Values estimated by a neural network for possibly hypothetical materials (not calculations)

[ML-r2SCAN+rVV10 with HSE06 band edges] orthorhombic YCuS2 (001)/orthorhombic InS (101) heterointerface: ΔEv (YCuS2 relative to InS) = -0.36 eV
[ML-r2SCAN+rVV10 with HSE06 band edges] B3 AlSb (110)/PbFCl-type NdSF (001) heterointerface (remark: 4f levels left out): ΔEv (AlSb relative to NdSF) = 2.10 eV
[ML-r2SCAN+rVV10 with HSE06 band edges] tetragonal KGa3 (112)/hexagonal WSe2 (0001) heterointerface: ΔEv (KGa3 relative to WSe2) = 1.01 eV
[ML-r2SCAN+rVV10 with HSE06 band edges] tetragonal BiOBr (001)/trigonal CaMg2As2 (10-11) heterointerface: ΔEv (BiOBr relative to CaMg2As2) = -3.39 eV
[ML-r2SCAN+rVV10 with HSE06 band edges] cubic GaP (100)/cubic SrF2 (110) heterointerface: ΔEv (GaP relative to SrF2) = 5.67 eV
[ML-r2SCAN+rVV10 with HSE06 band edges] orthorhombic NiFe2O4 (100) [spinel (110)]/cubic BaSnO3 (100) heterointerface: ΔEv (NiFe2O4 relative to BaSnO3) = 1.12 eV
[ML-r2SCAN+rVV10 with HSE06 band edges] I-42d CuInS2(101) on P-3m1 MgBr2(0001): ΔEv (CuInS2 relative to MgBr2) = 2.13 eV
[ML-r2SCAN+rVV10 with HSE06 band edges] orthorhombic LaFeO3 (110)/monoclinic ZnV2O6 (001) heterointerface, coincidence cell 2: ΔEv (LaFeO3 relative to ZnV2O6) = 0.78 eV
[ML-r2SCAN+rVV10 with HSE06 band edges] P21/m HfS3(001) on Pnma YScO3(110): ΔEv (HfS3 relative to YScO3) = -0.51 eV
[ML-r2SCAN+rVV10 with HSE06 band edges] hexagonal BeO (0001)B/palmierite-type Ba3P2O8 (0001) heterointerface, coincidence cell 2: ΔEv (BeO relative to Ba3P2O8) = -0.20 eV
[ML-r2SCAN+rVV10 with HSE06 band edges] B1 HoN (100)/hexagonal Al5C3N (0001) heterointerface (remark: 4f levels left out): ΔEv (HoN relative to Al5C3N) = 0.25 eV
[ML-r2SCAN+rVV10 with HSE06 band edges] tetragonal AlInP2 (100) [zincblende (110)]/thortveitite-type In2Si2O7 (010) heterointerface: ΔEv (AlInP2 relative to In2Si2O7) = 3.04 eV
[ML-r2SCAN+rVV10 with HSE06 band edges] rhombohedral RbPrSe2 (10-14)/cubic MgRh2O4 (110) heterointerface (remark: 4f levels left out): ΔEv (RbPrSe2 relative to MgRh2O4) = 0.41 eV
[ML-r2SCAN+rVV10 with HSE06 band edges] orthorhombic Ge2ON2 (110)/hexagonal CaAgP (10-10) heterointerface: ΔEv (Ge2ON2 relative to CaAgP) = -3.25 eV
[ML-r2SCAN+rVV10 with HSE06 band edges] P63/m LaBr3(10-11) on P212121 BaSiO3(001): ΔEv (LaBr3 relative to BaSiO3) = 0.04 eV
[ML-r2SCAN+rVV10 with HSE06 band edges] yellow TlI (001)/Nowotny–Juza LiZnP (110) heterointerface: ΔEv (TlI relative to LiZnP) = -1.37 eV